Machine-learning estimates, not calculations

ML-predicted r²SCAN+rVV10 gives a film of YNi2(110) [Fd-3m] on diplatinum silicide (112) [I4/mmm] an ideal work of separation (W_sep) of 3.77 J m⁻².
ML-predicted r²SCAN+rVV10 predicts that a film of barium zincate (01-12) [P3121] on magnesium oxide (100) [Fm-3m] has an ideal work of separation (W_sep) of 0.86 J m⁻².
ML-predicted r²SCAN+rVV10 predicts that I4/mmm Cs2HgO2(110) on I4/mmm Sr2ZnN2(001) has an ideal work of separation (W_sep) of 0.56 J m⁻².
ML-predicted r²SCAN+rVV10 gives a film of gold(100) [Fm-3m] on copper gallium oxide (11-20) [R-3m] (remark: this method failed a lab check: work of separation) an ideal work of separation (W_sep) of 1.28 J m⁻².
ML-predicted r²SCAN+rVV10 predicts that a film of neodymium monoselenide (100) [Fm-3m] on strontium orthotitanate (001) [I4/mmm] (remark: this method failed a lab check: work of separation) has an ideal work of separation (W_sep) of 0.87 J m⁻².
ML-predicted r²SCAN+rVV10 predicts that a film of yttrium monoselenide (100) [Fm-3m] on lithium fluoride (100) [Fm-3m] (remark: this method failed a lab check: work of separation) has an ideal work of separation (W_sep) of 0.45 J m⁻².
ML-predicted r²SCAN+rVV10 gives a film of strontium tungstate (101) [I41/a] on bismuth dioxide (111) [C2/c] an ideal work of separation (W_sep) of 0.68 J m⁻².
ML-predicted r²SCAN+rVV10 predicts that a film of GST(0001) [P-3m1] on silica(110) [I-42d] has an ideal work of separation (W_sep) of 0.33 J m⁻².
ML-predicted r²SCAN+rVV10 gives a film of cobalt aluminide (100) [Pm-3m] on YPo(100) [Fm-3m] an ideal work of separation (W_sep) of 2.97 J m⁻².
ML-predicted r²SCAN+rVV10 predicts that a film of LuRh2(111) [Fd-3m] on tungsten(111) [Im-3m] has an ideal work of separation (W_sep) of 4.94 J m⁻².
ML-predicted r²SCAN+rVV10 gives a film of LaMg3(100) [Fm-3m] on palladium(110) [Fm-3m] an ideal work of separation (W_sep) of 4.38 J m⁻².
ML-predicted r²SCAN+rVV10 gives Im-3m Fe(100) on R-3m CuCrO2(01-12) (remark: this method failed a lab check: work of separation) an ideal work of separation (W_sep) of 1.74 J m⁻².
ML-predicted r²SCAN+rVV10 gives a film of TiW(111) [Fd-3m] [bcc (111)] on TmAu(110) [Pm-3m] an ideal work of separation (W_sep) of 3.15 J m⁻².
ML-predicted r²SCAN+rVV10 gives Pt(001) on Ta-ended Ta2N(0001) (ε-Fe2N structure) (remark: this method has passed no lab check, and failed one on pairs that react) a separation work of 7.04 J m⁻².
ML-predicted r²SCAN+rVV10 gives a film of bismuth tantalate (010) [Pnna] on MgPSe3(0001) [R-3] an ideal work of separation (W_sep) of 0.25 J m⁻².
ML-predicted r²SCAN+rVV10 gives P63/mmc TiSe(10-10) on Im-3m Mo(100) an ideal work of separation (W_sep) of 3.02 J m⁻².
ML-predicted r²SCAN+rVV10 predicts that a film of rubidium azide (001) [I4/mcm] on lead selenide (100) [Fm-3m] has an ideal work of separation (W_sep) of 0.32 J m⁻².
ML-predicted r²SCAN+rVV10 gives F-43m NbRuSb(110) on Pnma ThSe2(101) an ideal work of separation (W_sep) of 1.33 J m⁻².
ML-predicted r²SCAN+rVV10 predicts that a film of platinum monogermanide (001) [Pnma] on platinum silicide (100) [Pnma] has an ideal work of separation (W_sep) of 3.29 J m⁻².
ML-predicted r²SCAN+rVV10 gives a film of trinickel silicide (100) [Pm-3m] on tantalum disilicide (0001) [P6422] an ideal work of separation (W_sep) of 5.57 J m⁻².
ML-predicted r²SCAN+rVV10 predicts that a film of copper(100) [Fm-3m] on calcium iodide (0001) [P-3m1] (remark: this method failed a lab check: work of separation) has an ideal work of separation (W_sep) of 0.33 J m⁻².
ML-predicted r²SCAN+rVV10 predicts that I4/mmm Pt2Si(112) on Pnma PdSi(011) has an ideal work of separation (W_sep) of 2.73 J m⁻².
ML-predicted r²SCAN+rVV10 gives a film of gallium antimonide (110) [F-43m] on manganese phosphorus trisulfide (001) [C2/m] an ideal work of separation (W_sep) of 0.21 J m⁻².
ML-predicted r²SCAN+rVV10 gives Imma BaAg2(112) on Immm V3B4(001) an ideal work of separation (W_sep) of 2.23 J m⁻².